{"compound": "Ir3Ru10NO22", "space_group": "C2/m", "system": "neutral N vacancy, N-rich", "method": "ML-DFT-r2SCAN", "formation energy [eV]": 1.10}
{"compound": "VGa2Cu2P3Cl8", "space_group": "P21/m", "system": "neutral P vacancy, P-rich", "method": "ML-r²SCAN+rVV10", "formation energy [eV]": 2.12}
{"compound": "Y2IrSi3", "space_group": "P6/mmm", "system": "neutral missing Ir atom (V_Ir), Ir-rich growth conditions", "method": "ML-DFT-r2SCAN", "formation energy [eV]": 2.81}
{"compound": "PbBi5Te8", "space_group": "I-4", "system": "neutral missing Te atom (V_Te), Te-rich growth conditions", "method": "ML-r²SCAN+rVV10", "formation energy [eV]": 0.70}
{"compound": "Sc8N7", "space_group": "C2/m", "system": "neutral missing N atom (V_N), N-rich growth conditions", "method": "ML-DFT-r2SCAN", "formation energy [eV]": 4.53}
{"compound": "ZrRhSb", "space_group": "P63/mmc", "system": "neutral missing Sb atom (V_Sb), Sb-rich growth conditions", "method": "ML-DFT-r2SCAN", "formation energy [eV]": 3.03}
{"compound": "YHf6ZrCu7C3", "space_group": "P-3m1", "system": "neutral Zr vacancy, Zr-rich", "method": "ML-DFT-r2SCAN", "formation energy [eV]": 3.86}
{"compound": "Y2Sc2SnSiO", "space_group": "P4/nmm", "system": "neutral O vacancy, O-rich", "method": "ML-DFT-r2SCAN", "formation energy [eV]": 6.71}
{"compound": "LiMg6N4", "space_group": "P-43m", "system": "neutral missing Mg atom (V_Mg), Mg-rich growth conditions", "method": "ML-DFT-r2SCAN", "formation energy [eV]": 0.03}
{"compound": "TlCrP2S7", "space_group": "C2", "system": "neutral missing Cr atom (V_Cr), Cr-rich growth conditions", "method": "ML-r²SCAN+rVV10", "formation energy [eV]": 5.11}
{"compound": "Gd3AuO6", "space_group": "P-1", "system": "neutral missing O atom (V_O), O-rich growth conditions", "method": "ML-r²SCANh", "formation energy [eV]": 2.61}
{"compound": "AuScSiS4", "space_group": "P213", "system": "neutral missing S atom (V_S), S-rich growth conditions", "method": "ML-DFT-r2SCAN", "formation energy [eV]": 2.06}
{"compound": "AlTiTaN4", "space_group": "P21/c", "system": "neutral missing N atom (V_N), N-rich growth conditions", "method": "ML-DFT-r2SCAN", "formation energy [eV]": 1.65}
{"compound": "Cd4O", "space_group": "R-3m", "system": "neutral Cd vacancy, Cd-rich", "method": "ML-DFT-r2SCAN", "formation energy [eV]": 0.43}
{"compound": "NaCu3S3", "space_group": "R3m", "system": "neutral missing Cu atom (V_Cu), Cu-rich growth conditions", "method": "ML-DFT-r2SCAN", "formation energy [eV]": 0.71}
{"compound": "BaRuO4", "space_group": "P21/c", "system": "neutral missing O atom (V_O), O-rich growth conditions", "method": "ML-DFT-r2SCAN", "formation energy [eV]": 1.81}